Output of a DFT surrogate for possibly hypothetical materials (not simulated directly):

ML-DFT-r2SCAN run on La3Mg3Pd2Au (P-62m) finished: formation enthalpy = -0.67 eV per atom